Note: every value here is a machine-learned estimate of the named method's result; none was calculated or measured. Some random noise has been added.

Using ML-estimated r2SCAN, we find that the segregation energy (energy change on moving the dopant from inside the semiconductor to its most stable interface site) for Li at an interstitial site at the interface that SiGe(110) forms with Gd3Si5 (AlB2 type with ordered vacancies) (remark: an idealized interface) is -0.9 eV.
The value we adopt for the ML-estimated r2SCAN dopant segregation energy (positive if the dopant prefers the semiconductor interior to every interface site) of the Pt interstitial placed at the ZrSi2-on-Si(110) interface (remark: an idealized interface) is -3.04 eV.
Evaluating the segregation energy (final minus initial energy as the dopant leaves the semiconductor interior for the best interface site) for one O atom in an interstitial position at the SiGe(001) face beneath a layer of C49-TiSi2 (remark: an idealized interface) with ML-estimated r2SCAN gives -0.9 eV.
With ML-estimated r2SCAN, the solute segregation energy (energy with the dopant at its preferred interface site less that with it in the semiconductor) for the YGe (CrB type)/Si(001) interface with substitutional N on the Si site (remark: an idealized interface) is about -2.5 eV.
Based on ML-estimated r2SCAN, the segregation energy per dopant atom for an interface between Yb3Si5 and Ge(001) containing an interstitial Sc atom (remark: an idealized interface) is estimated at -1.3 eV.
With exchange and correlation described by ML-estimated r2SCAN, the interfacial segregation energy for LaS on Ge(001) with interstitial Al at the interface (remark: an idealized interface) is about -2.0 eV.
Applied to a substitutional Bi atom located at the SiGe(110)/Ru boundary (remark: an idealized interface), ML-estimated r2SCAN gives the minimum segregation energy (interface minus semiconductor interior, at the most favourable site) as -0.90 eV.
